Estimated by a model fitted to DFT

Within ML-predicted r2SCAN+rVV10, hexagonal copper(II) sulfide (0001) on a cubic beryllium selenide (111)A substrate (remark: this method failed a lab check: work of separation) is found to have a work of separation of 1.07 J m⁻².
tetragonal Zr3GeO8 (001) on an orthorhombic dicalcium stannide (100) substrate was studied in ML-predicted r2SCAN+rVV10, where its work of separation equals 1.16 J m⁻².
tetragonal Ta2Se (001) on a cubic xenon (100) substrate was studied in ML-predicted r2SCAN+rVV10 (remark: this method failed a lab check: work of separation), where its work of separation equals 0.17 J m⁻².
cubic yttrium dodecaboride (111) on a trigonal Ti3O (10-10) substrate was studied in ML-predicted r2SCAN+rVV10, where its work of separation equals 5.28 J m⁻².
Within ML-predicted r2SCAN+rVV10, the barium (110)/nickel monosilicide (011) interface (remark: this method has passed no lab check, and failed one on pairs that react) is found to have a work of separation of 2.28 J m⁻².
P63/mmc Tc(10-11) on Pcca BiGaO3(100) was studied in ML-predicted r2SCAN+rVV10 (remark: this method failed a lab check: work of separation), where its work of separation equals 2.35 J m⁻².
hexagonal zirconium (0001) on a cubic lead selenide (111) substrate was studied in ML-predicted r2SCAN+rVV10 (remark: this method failed a lab check: work of separation), where its work of separation equals 2.38 J m⁻².
Within ML-predicted r2SCAN+rVV10, the silver (111)/lithium niobate (11−20) interface (remark: this method failed a lab check: a work of adhesion's change between two substrates) is found to have a work of separation of 0.61 J m⁻².
rhombohedral bismuth (01-12) on a tetragonal HgCdTe2 (112) [zincblende (110)] substrate was studied in ML-predicted r2SCAN+rVV10 (remark: this method failed a lab check: work of separation), where its work of separation equals 0.36 J m⁻².
Within ML-predicted r2SCAN+rVV10, P63/mmc Mo2GaC(0001) on Im-3m Cr(100) is found to have a work of separation of 4.3 J m⁻².
Within ML-predicted r2SCAN+rVV10, tetragonal PdHg (110) on a hexagonal lanthanum (0001) substrate is found to have a work of separation of 2.39 J m⁻².
Pm-3m TbHg(110) on P-31m Ta2N(0001) was studied in ML-predicted r2SCAN+rVV10, where its work of separation equals 3.44 J m⁻².
hexagonal ruthenium (10-11) on a hexagonal NbAu2 (11-20) substrate was studied in ML-predicted r2SCAN+rVV10, where its work of separation equals 4.71 J m⁻².
Within ML-predicted r2SCAN+rVV10, Ibam Ba2ZnAs2(010) on R-3m BaNiF6(11-20) is found to have a work of separation of 2 J m⁻².
Within ML-predicted r2SCAN+rVV10, Ce(001) on VC(110) (rock salt structure) (remark: this method has passed no lab check, and failed one on pairs that react) is found to have a work of separation of 4.47 J m⁻².
Within ML-predicted r2SCAN+rVV10, L12 ScRh3 (100) on a hexagonal Ti3Se4 (10-10) substrate is found to have a work of separation of 2.56 J m⁻².
monoclinic gallium(III) selenide (010) on a B3 beryllium telluride (110) substrate was studied in ML-predicted r2SCAN+rVV10, where its work of separation equals 1.04 J m⁻².
hexagonal aluminum diboride (10-12) on a trigonal tantalum hemicarbide (10-10) substrate was studied in ML-predicted r2SCAN+rVV10, where its work of separation equals 4.73 J m⁻².
Within ML-predicted r2SCAN+rVV10, P63/mmc Hf3Al3C5(0001) on Pm-3m SrHg(100) is found to have a work of separation of 2.1 J m⁻².
the tungsten (110)/Pb-ended lead titanate (100) interface was studied in ML-predicted r2SCAN+rVV10 (remark: this method failed a lab check: a work of adhesion's change between two substrates), where its work of separation equals 1.29 J m⁻².
t-ZrO2 (100) on a cubic iron disulfide (100) substrate was studied in ML-predicted r2SCAN+rVV10, where its work of separation equals 0.52 J m⁻².
the titanium aluminide (101)/zirconium nitride (001) interface was studied in ML-predicted r2SCAN+rVV10 (remark: this method has passed no lab check, and failed one on pairs that react), where its work of separation equals 2.29 J m⁻².
Within ML-predicted r2SCAN+rVV10, CsCl-type ErMg (110) on a B2 NdCd (111) substrate is found to have a work of separation of 1.98 J m⁻².
Pm-3m PrB6(111) on Pnma Co2Si(001) was studied in ML-predicted r2SCAN+rVV10, where its work of separation equals 2.53 J m⁻².